Surrogate-model predictions

I41/a CaMoO4(001) on P4/nmm WO3(001) by ML-predicted r2SCAN+rVV10 -> work of separation 0.55 J/m²
ZrPtGe(101)/HfSi(110) interface by ML-predicted r2SCAN+rVV10 -> work of separation 3.13 J/m²
AlF₃(112̄0)/LaInO₃(100) interface by ML-predicted r2SCAN+rVV10 -> work of separation 1.43 J/m²
C2/m NbSb2(001) on Fdd2 Ag2O3(010) by ML-predicted r2SCAN+rVV10 (remark: this method failed a lab check: work of separation) -> work of separation 7.67 J/m²
R-3m HgIn(01-12) on P42/mnm GeO2(110) by ML-predicted r2SCAN+rVV10 (remark: this method failed a lab check: work of separation) -> work of separation 0.86 J/m²
MnPt(110)/PaN(111) interface by ML-predicted r2SCAN+rVV10 -> work of separation 3.53 J/m²
Mo₂N(100)/Hf₅Ge₃(101̄0) interface by ML-predicted r2SCAN+rVV10 -> work of separation 3.96 J/m²
Os(0001)/CoB(110) interface by ML-predicted r2SCAN+rVV10 -> work of separation 4.78 J/m²
NiAl(110) on top of HfGeO₄(112) by ML-predicted r2SCAN+rVV10 (remark: this method failed a lab check: a work of adhesion's change between two substrates) -> work of separation 1.66 J/m²
Nb(110) on top of Mo₅Si₃(101) by ML-predicted r2SCAN+rVV10 (remark: this method has passed no lab check, and failed one on pairs that react) -> work of separation 4.46 J/m²
Pd₃Te₂(110)/ScGe(001) interface by ML-predicted r2SCAN+rVV10 -> work of separation 2.26 J/m²
TbHg(111)/K₃As(0001) interface by ML-predicted r2SCAN+rVV10 (remark: this method failed a lab check: work of separation) -> work of separation 1.02 J/m²